# ML estimates for known or invented materials (not calculations)

an ML model of a dielectric-dependent hybrid with spin–orbit coupling predicts that a β-Al₁.₂₅In₀.₂₅Ga₀.₅O₃/β-Al₁.₅In₀.₂₅Ga₀.₂₅O₃ heterostructure, pseudomorphic on β-Ga₂O₃(2̄01) (remark: this method failed a lab check) has a hole barrier from the first layer into the second of 0.1 eV.